Machine-learning estimates, not calculations

With estimated r2SCAN+rVV10, we obtain for Al(001) on W-ended W2B(001) (CuAl2 structure) (remark: this method has passed no lab check, and failed one on pairs that react) a work of separation of 4.45 J m-2. With estimated r2SCAN+rVV10, we obtain for LaCd(100) (Pm-3m)/CuAu(110) (P4/mmm) a work of separation of 2.72 J m-2. With estimated r2SCAN+rVV10, we obtain for I-42d CdSiAs2(110) on F-43m AlAs(110) a work of separation of 1.63 J m-2. Calculations on LaSb(100) (Fm-3m)/In(001) (I4/mmm) with estimated r2SCAN+rVV10 yield a work of separation of 0.91 J m-2. With estimated r2SCAN+rVV10, we obtain for HoHg(111) (Pm-3m)/Ti5Te4(110) (I4/m) a work of separation of 1.47 J m-2. Calculations on TaN(10-11) (P-62m)/Mo2GaC(10-12) (P63/mmc) with estimated r2SCAN+rVV10 yield a work of separation of 3.1 J m-2. Calculations on Fm-3m Pd(111) on C2/c Pd5B2(100) with estimated r2SCAN+rVV10 yield a work of separation of 3.72 J m-2. Calculations on C2/m Ni3Sn4(001) on P-3m1 Ag2F(01-11) with estimated r2SCAN+rVV10 yield a work of separation of 1.52 J m-2.